# A fitted model's guesses for real and hypothetical materials (not simulated directly)

Ca4La2RhIO11(010) [P2_1/c, #14], from the bulk band edges
functional: ML-HSE
IP: 5.41 eV

Si5Ni2As5P3 [C2], (100) surface, from the bulk band edges
functional: ML-HSE
IP: 5.39 eV

lanthanum oxyselenide(11-20) [P-3m1, #164], from the bulk band edges
functional: ML-r²SCAN
IP: 4.62 eV

Li2HfO3 [C2/m], (20-1) surface, from the bulk band edges
functional: ML-r²SCAN
IP: 6.04 eV

Zn3FeTe4(001) [I-42m, #121], from the bulk band edges
functional: ML-HSE
IP: 5.65 eV

CrO3 [R3c], (11-20) surface, from the bulk band edges
functional: ML-HSE
IP: 9.73 eV

K5Fe3NiF14 [Pm-3m], (110) surface, from the bulk band edges
functional: ML-r2SCAN+U
IP: 5.08 eV

zirconium germanate(010) [Cmmm, #65], from the bulk band edges
functional: ML-r2SCAN+U
IP: 7.86 eV

Zn3CdTe4 [P-43m], (100) surface, from the bulk band edges
functional: ML-HSE
IP: 5.45 eV

BeCN2(001) [Pnma, #62], from the bulk band edges
functional: ML-r²SCAN
IP: 6.36 eV

Ba3MoO6(0001) [R-3, #148], from the bulk band edges
functional: ML-r²SCAN
IP: 3.47 eV

SrBi2Pa2O9(100) [Cmc2_1, #36], from the bulk band edges
functional: ML-r²SCAN
IP: 7.15 eV

Ba16O15S [Im-3m], (211) surface, from the bulk band edges
functional: ML-HSE
IP: 3.37 eV

Tl2SnO3(100) [Pnma, #62], from the bulk band edges
functional: ML-r²SCAN
IP: 4.81 eV

MgCdZn2Te4(001) [I-42m, #121], from the bulk band edges
functional: ML-r2SCAN+rVV10
IP: 5.50 eV

Ba2Zr3O8(110) [C2/m, #12], from the bulk band edges
functional: ML-r²SCAN
IP: 5.36 eV

BaCa2MgSi2O8(10-11) [P-3m1, #164], from the bulk band edges
functional: ML-r²SCAN
IP: 4.78 eV

Cu2Nb6O15(TeO3)2(111) [C2/m, #12], from the bulk band edges
functional: ML-HSE
IP: 7.99 eV

Ga2Al4S9(10-11) [P-3c1, #165], from the bulk band edges
functional: ML-HSE
IP: 7.42 eV

KAcIn2Si3S6(100) [P2_1/m, #11], from the bulk band edges
functional: ML-r2SCAN+rVV10
IP: 4.32 eV

BaWF5 [C2/c], (10-2) surface, from the bulk band edges
functional: ML-HSE
IP: 4.80 eV

Cu6As4S9 [P1], (010) surface, from the bulk band edges
functional: ML-r2SCAN+rVV10
IP: 4.92 eV

In2AlSb3(103) [I-4m2, #119], from the bulk band edges
functional: ML-r2SCAN+rVV10
IP: 4.78 eV

Sr2CuCl6(110) [Cmce, #64], from the bulk band edges
functional: ML-HSE
IP: 7.89 eV

LiBaBO3(111) [P2_13, #198], from the bulk band edges
functional: ML-r²SCAN
IP: 4.86 eV

Ra3Zr2S7 [I4/mmm], (103) surface, from the bulk band edges
functional: ML-r²SCAN
IP: 5.25 eV

Zr(NO4)F(010) [C2/m, #12], from the bulk band edges
functional: ML-HSE
IP: 10.06 eV

lithium aluminum hydride(112) [I4_1/a, #88], from the bulk band edges
functional: ML-HSE
IP: 7.52 eV

AgCl4 [P21/c], (20-1) surface, from the bulk band edges
functional: ML-HSE
IP: 7.75 eV

MgAl2GeO6(2-1-13) [R3, #146], from the bulk band edges
functional: ML-r²SCAN
IP: 8.10 eV

Sr4RuO6(01-12) [R-3c, #167], from the bulk band edges
functional: ML-HSE
IP: 2.63 eV

magnesium orthoborate(011) [Pnnm, #58], from the bulk band edges
functional: ML-HSE
IP: 7.73 eV